This document contains no calculations or measurements, only machine-learned estimates of what each named method would give. Some random noise has been added.

According to ML-predicted r2SCAN, the segregation energy (final minus initial energy as the dopant leaves the semiconductor interior for the best interface site) for As at a site normally held by Si placed at the WSi2 (MoSi2 type)-on-Si(001) interface (remark: an idealized interface) equals -0.9 eV.
If ML-predicted HSE06 is used for the first-neighbour pair formed by interstitial Cr and a single Hf interstitial in GaN, the resulting binding energy (separated minus paired, all defects neutral) is 1.58 eV.
Next is Co(0001) on ThO2(111) (fluorite structure) with 2.1 C atoms per square nanometre trapped beneath the film (remark: this method failed a lab check: a work of adhesion's change between two substrates), where ML-predicted r2SCAN+rVV10 puts the work of separation at 1.01 J/m².
The ML-predicted r2SCAN result for the relaxed film-substrate work of separation of an interface holding 7.1 O atoms per square nanometre between Zn(0001) and Al-ended Ti2AlC(0001) (211 MAX structure) (remark: not checked against measurements) is 0.3 J/m².
With the ML-predicted HSE06 functional, the defect-defect binding energy for an interstitial B atom directly beside Br on the O sublattice in anatase TiO2 (remark: all defects neutral) works out to -0.43 eV.
For the work of adhesion (energy per area to part the interface into relaxed surfaces, leaving the impurity where the energy is lower) for a layer of Rh(111) on a substrate of IrO2(101) (rutile structure) with C impurities at 1.1e15 cm⁻² sandwiched between them (remark: this method has passed no lab check, and failed one on pairs that react), the ML-predicted r2SCAN+rVV10 value is about 3.14 J/m².
